Machine-learning estimates for possibly hypothetical materials:

When Ga on CdTe(001) is calculated with ML-DFT (r2SCAN), the interface energy per unit area is 0.48 J/m².
When the InGaP2(001)/MoNi4 interface is calculated with ML-DFT (r2SCAN), the interface energy per unit area is -0.05 J/m².
When the InGaAs2(110)/LaPd5 interface is calculated with ML-DFT (r2SCAN), the interface energy per unit area is -0.16 J/m².
When the Si(110)/ErBi interface is calculated with ML-DFT (r2SCAN), the interface energy per unit area is 0.91 J/m².
We ran ML-DFT (r2SCAN) on Ta3Sb on diamond(110) and found that its interface energy per unit area is 3.46 J/m².
We ran ML-DFT (r2SCAN) on the CdZnTe2(110)/AuAl2 interface and found that its interface energy per unit area is 0.82 J/m².
When HfRh3 on c-BN(001) is calculated with ML-DFT (r2SCAN), the interface energy per unit area is 3.80 J/m².
When the BP(001)/Ta interface is calculated with ML-DFT (r2SCAN), the interface energy per unit area is 0.82 J/m².
We ran ML-DFT (r2SCAN) on the ZnO(0001)/W2B interface and found that its interface energy per unit area is 1.29 J/m².
We ran ML-DFT (r2SCAN) on the 4H-SiC(000-1)/Ti3Ir interface and found that its interface energy per unit area is 0.85 J/m².
When Er on 6H-SiC(000-1) is calculated with ML-DFT (r2SCAN), the interface energy per unit area is 0.80 J/m².
We ran ML-DFT (r2SCAN) on Rh2Si on N-terminated diamond(001) and found that its interface energy per unit area is 3.83 J/m².